These calculated values have been blurred a little, so none is exact

diamond cubic Si (Fd-3m), Au_Si-Mn_i pair | approximate HSE06 | transition level above valence band (+1/0): 0.22 eV
monoclinic HfO2 (P21/c), In on Hf's site next to S on O's site | approximate HSE06 (remark: In_Hf–S_O(+5) can rearrange into a lower defect; In_Hf–S_O(+5) may not be converged; the host may rearrange around S_O(+6); S_O(+6) may not be converged; a level of In_Hf–S_O may be missing) | binding energy for In_Hf(-1) + S_O(+6) → In_Hf–S_O(+5): 2.09 eV
BN (P63/mmc), Ta migration by the interstitial mechanism, hexagonal, charge +2, unpaired electrons: 3 | approximate r2SCAN | long-range migration barrier (within the (0 0 1) plane): 1.01 eV
α-Al2O3, F_O-N_O complex | approximate HSE06 (remark: F_O–N_O(+4) may not be converged; the host may rearrange around F_O–N_O(+4); N_O(+4) may not be converged) | binding energy when E_F lies at the valence band's top: -1.29 eV